ML estimates.

Task: estimate the ML-DFT (r2SCAN) result for the (010) surface of Sr6Co(CN2)2N3 in P21212 (from the bulk band edges).
Answer: E_vac − E_VBM 2.48 eV